* Ag2In2SnS6 (C2/m): ML-r2SCAN effective mass of holes 0.65 m_0